Rough figures, taken from calculations and perturbed at random

| crystal | space group | case | functional | remark | result |
|---|---|---|---|---|---|
| zircon-type hafnium silicate | - | vacant Hf site neighboring a F dopant on an O site | approximate HSE06 | - | pair binding energy ((F(O)-Va(Hf))⁻ formed from F(O)⁺ + Va(Hf)²⁻, positive means attraction) 1.65 eV |
| monoclinic hafnium oxide | P2_1/c | interstitial H atom neighboring a Nb dopant on a Hf site | approximate HSE06 | - | pair binding energy ((Nb(Hf)-H(i))²⁺ formed from Nb(Hf)⁺ + H(i)⁺, positive means attraction) -0.31 eV |
| gallium nitride | - | interstitial F atom neighboring a Be dopant on a Ga site | approximate HSE06 | Be_Ga–F_i can rearrange into a lower defect; F_i can rearrange into a lower defect | pair binding energy (neutral pair from neutral constituents, positive means attraction) 2.52 eV |
| zinc-blende GaAs | F-43m | Ga on As's site next to Mg on Ga's site | approximate HSE06 | - | pair binding energy (Fermi energy at the valence band edge, positive means attraction) 0.74 eV |
| diamond-cubic Ge | Fd-3m | C on Ge's site next to C on Ge's site | approximate HSE06 | - | pair binding energy (Fermi energy at mid-gap, positive means attraction) -1.4 eV |
| BN | F-43m | Be on B's site next to C on B's site | approximate HSE06 | - | pair binding energy ((Be(B)-C(B))⁰ formed from Be(B)⁻ + C(B)⁺, positive means attraction) 0.83 eV |
| α-Al2O3 | R-3c | Ca on Al's site next to La on Al's site | approximate HSE06 | - | pair binding energy (neutral pair from neutral constituents, positive means attraction) 0.67 eV |
| 4H-silicon carbide | P6_3mc | vacant C site neighboring a vacant C site | approximate HSE06 | - | pair binding energy (neutral pair from neutral constituents, positive means attraction) 2.07 eV |
| alpha-quartz SiO2 | P3221 | Zr on Si's site next to interstitial O | approximate HSE06 | - | pair binding energy ((Zr(Si)-O(i))²⁺ formed from Zr(Si)⁰ + O(i)⁺ + h⁺, positive means attraction) 1.58 eV |
| monoclinic zirconia | P2_1/c | N dopant on an O site neighboring an Al dopant on a Zr site | approximate HSE06 | the host may rearrange around Al_Zr–N_O(0) | pair binding energy ((Al(Zr)-N(O))⁰ formed from Al(Zr)⁻ + N(O)⁺, positive means attraction) 1.78 eV |
| A-type lanthanum oxide | - | native O interstitial neighboring a Hf dopant on a La site | approximate HSE06 | the host may rearrange around Hf_La–O_i(-3) | pair binding energy ((Hf(La)-O(i))³⁻ formed from Hf(La)⁻ + O(i)²⁻, positive means attraction) 0.19 eV |
| wurtzite AlN | P63mc | S on N's site next to Zn on Al's site | approximate HSE06 | - | pair binding energy (neutral pair from neutral constituents, positive means attraction) 5.66 eV |
| diamond (carbon) | - | substitutional S neighboring substitutional B | approximate HSE06 | - | pair binding energy ((B(C)-S(C))⁺ formed from B(C)⁻ + S(C)²⁺, positive means attraction) 2.89 eV |
| IGZO | P2/m | vacant In site neighboring a Si dopant on a Ga site, compositionally ordered alloy | approximate HSE06 | Si_Ga–v_In(0) can rearrange into a lower defect; Si_Ga–v_In can rearrange into a lower defect; the host may rearrange around v_In(0) | pair binding energy (neutral pair from neutral constituents, positive means attraction) 1.97 eV |
| zinc oxide | - | native Zn interstitial neighboring a Cu dopant on a Zn site | approximate HSE06 | - | pair binding energy (neutral pair from neutral constituents, positive means attraction) 2.8 eV |
| cubic zinc sulfide | - | interstitial H atom neighboring an Al dopant on a Zn site | approximate HSE06 | - | pair binding energy (Fermi energy at the conduction band edge, positive means attraction) 1.19 eV |